Compound  Symmetry  Method  Lowest plasmon excitation energy [eV]
tetragonal CaHf$_{3}$Zn$_{6}$Si$_{7}$  P4mm, no. 99  ML-r²SCAN  17